ML-HSE06 predicts that monoclinic K2 Np1 O6 Rb3 (C2/m, no. 12) has an electronic permittivity of 3.00. ML-HSE06 predicts that monoclinic B4 Ce1 O8 S4 Sc3 (Pc, no. 7) has an electronic permittivity of 3.91.